* Dy6AgBiO11 [P-1], (10-1) surface, from the bulk band edges: ML-r²SCAN (remark: 4f levels left out) E_vac − E_VBM 4.69 eV
* ordered Ba0.5Sr0.5ZrS3 [C2], (100) slab, from the bulk band edges: ML-r²SCAN E_vac − E_VBM 5.68 eV
* Mo(NO4)F [C2/c], (110) slab, from the bulk band edges: ML-HSE E_vac − E_VBM 9.40 eV
* GeZnP2O7 [P-1], (010) surface, from the bulk band edges: ML-r²SCAN E_vac − E_VBM 7.14 eV
* Rb3LiSi4 [Pnma], (001) surface, from the bulk band edges: ML-HSE E_vac − E_VBM 2.53 eV
* FeF3 [Pmma], (111) surface, from the bulk band edges: ML-r2SCAN+U E_vac − E_VBM 10.86 eV
* Tl5Se2I [I4/mcm], (110) slab, from the bulk band edges: ML-r2SCAN+rVV10 E_vac − E_VBM 4.23 eV
* AsTeSe3 [P21/c], (001) slab, from the bulk band edges: ML-r2SCAN+rVV10 E_vac − E_VBM 5.00 eV
* Ba2NiUO6 [P21/c], (101) slab, from the bulk band edges: ML-HSE E_vac − E_VBM 5.07 eV
* NaBiO2 [R-3m], (10-17) slab, from the bulk band edges: ML-HSE E_vac − E_VBM 4.40 eV
* double perovskite Sr2HoRuO6, (10-1) slab, from the bulk band edges: ML-r²SCAN (remark: 4f levels left out) E_vac − E_VBM 5.36 eV
* MnSiO4 [Cmmm], (010) slab, from the bulk band edges: ML-HSE E_vac − E_VBM 8.99 eV
* SrGe3Se4 [Pm], (111) slab, from the bulk band edges: ML-HSE E_vac − E_VBM 4.74 eV
* Cu2CdGeTe2S2 [C2], (001) slab, from the bulk band edges: ML-HSE E_vac − E_VBM 5.28 eV
* GaP [P63mc], (11-20) surface, from the bulk band edges: ML-HSE E_vac − E_VBM 5.59 eV
* YAlO3 (yttrium orthoaluminate) [P63/mmc], (10-10) slab, from the bulk band edges: ML-r²SCAN E_vac − E_VBM 5.67 eV
* PrTeBr [P4/nmm], (101) slab, from the bulk band edges: ML-r2SCAN+rVV10 (remark: 4f levels left out) E_vac − E_VBM 5.70 eV
* La3Si6N11 [P4bm], (110) slab, from the bulk band edges: ML-HSE E_vac − E_VBM 3.75 eV
* SmAgS2 [P21/c], (010) slab, from the bulk band edges: ML-r²SCAN (remark: 4f levels left out) E_vac − E_VBM 5.38 eV
* ordered Cd0.2Zn0.8Te [P21], (100) slab, from the bulk band edges: ML-HSE E_vac − E_VBM 5.62 eV
* YS2 (yttrium disulfide) [Pnma], (100) slab, from the bulk band edges: ML-r²SCAN E_vac − E_VBM 5.72 eV
* Li6BaCd2O6 [R-3], (11-20) slab, from the bulk band edges: ML-HSE E_vac − E_VBM 4.77 eV
* BaCa8Ga9Ta3Si6O42 [C2], (111) slab, from the bulk band edges: ML-r²SCAN E_vac − E_VBM 6.68 eV
* Ca3MoO6 [C2/m], (131) slab, from the bulk band edges: ML-r2SCAN+rVV10 E_vac − E_VBM 6.32 eV
* W2TiV2O8(OH) [P21/m], (10-1) surface, from the bulk band edges: ML-r2SCAN+U E_vac − E_VBM 4.49 eV
* ZnO (zinc oxide) [P63mc], (21-30) slab, from the bulk band edges: ML-HSE E_vac − E_VBM 6.90 eV
* Sr3GaP3 [P63/m], (0001) slab, from the bulk band edges: ML-r²SCAN E_vac − E_VBM 3.85 eV
* FrCu3SeS [P3m1], (0001) slab, from the bulk band edges: ML-r²SCAN E_vac − E_VBM 2.92 eV
* BaMg(CO3)2 (barium magnesium carbonate) [R-3c], (11-20) slab, from the bulk band edges: ML-HSE E_vac − E_VBM 7.30 eV
* Ba2CaB2S6 [C2/m], (11-1) surface, from the bulk band edges: ML-HSE E_vac − E_VBM 5.86 eV
* Li9Sc9V2Fe3Ni3O28 [C222], (111) slab, from the bulk band edges: ML-HSE E_vac − E_VBM 4.30 eV
* Ba2Hf3O8 [C2/m], (112) slab, from the bulk band edges: ML-r²SCAN E_vac − E_VBM 6.15 eV